HPd5Sn3 (Cmcm); ML-r2SCAN; room-temperature resistivity 27.6 μΩ cm
tetragonal Y$_{4}$Pb$_{3}$F$_{18}$ (P$\bar{4}$2$_{1}$c); ML-r2SCAN; ion-clamped dielectric constant (r²SCAN) 2.82
amorphous Si79W21 oxynitride with 5% N; ML-r²SCAN+rVV10 (remark: a learned potential made the glass); elastic modulus (E) 60 GPa
Ti4IrN2 (Cmcm), (101) surface; ML-r2SCAN; γ$_{surf}$ 2.22 J/m2
orthorhombic Pd$_{4}$Pr$_{3}$Si$_{4}$(1 1 4) surface (Immm); ML-r²SCAN+rVV10; E$_{vac}$ − E$_{F}$ 3.75 eV
monoclinic RuIrLaBaC$_{4}$ (Cc); ML-r2SCAN; bulk modulus K 118 GPa
tetragonal AlRe$_{4}$Ta$_{3}$ (P4/mmm); ML-r2SCAN; plasma frequency ω$_{p}$ 4.57 eV
tetragonal Mg$_{3}$Fe$_{2}$ZnCu$_{6}$S$_{12}$ (I$\bar{4}$); ML-r2SCAN; bulk modulus K 75 GPa